Within ML-DFT (r2SCAN), DyNb7O38Ta7Y [P-6c2, No. 188] is found to have an electronic permittivity by r2SCAN of 4.97.